Calculated results with some random noise added

formula, space group, system, functional, binding energy (positive if they attract) (Al_Hf(-1) + W_Hf(0) → Al_Hf–W_Hf(-1)) [eV]
HfZrO4, Pc, "Al on Hf's site next to W on Hf's site, an ordered alloy", approximate HSE, 0.33